melt-quenched amorphous 68.1Al$_2$O$_3$-16.8HfO$_2$-15.1SiO$_2$ (mol%) by ML-r²SCAN+rVV10 (remark: a learned potential made the glass) -> material density 3.92 g/cm³
LaLuO$_3$/LaAlO$_3$ interface, pseudomorphic on PbSnO$_3$(001) by an ML model of a dielectric-dependent hybrid + spin-orbit coupling (remark: this method failed a lab check) -> valence-band edge of LaLuO$_3$ above that of LaAlO$_3$ 0.20 eV
cubic SrCl$_2$(111)/orthorhombic Ca$_2$GeO$_4$(101) interface by ML-r²SCAN+rVV10 (remark: this method failed a lab check) -> work of separation 0.68 J m-2
cubic Pd(110)/cubic BeS(100) interface by ML-r²SCAN+rVV10 (remark: this method failed a lab check) -> work of separation 1.93 J m-2
Rb$_2$Ba$_5$Ca$_3$H$_{18}$ (R-3m, rhombohedral) by ML-DD-RSH-CAM with spin-orbit coupling -> predicted band gap E$_g$ 4.05 eV
amorphous Nb77H23 at 2.253 g/cm³ by ML-r²SCAN+rVV10 (remark: a learned potential made the glass) -> formation energy 0.10 eV per atom
trigonal ZrTe$_2$(0001)/orthorhombic SrIn$_2$O$_4$(100) Schottky contact, fit 2 by ML-r²SCAN+rVV10 with HSE06 band edges (remark: this method failed a lab check) -> electron Schottky barrier 1.48 eV
Al$_{0.8125}$Ga$_{0.1875}$As$_{0.8125}$Sb$_{0.1875}$/In$_{0.125}$Al$_{0.6875}$Ga$_{0.1875}$As$_{0.875}$P$_{0.125}$ interface, pseudomorphic on InP(001) by ML-HSE06 + spin-orbit coupling (remark: this method failed a lab check) -> conduction-band edge of In$_{0.125}$Al$_{0.6875}$Ga$_{0.1875}$As$_{0.875}$P$_{0.125}$ above that of Al$_{0.8125}$Ga$_{0.1875}$As$_{0.8125}$Sb$_{0.1875}$ -0.04 eV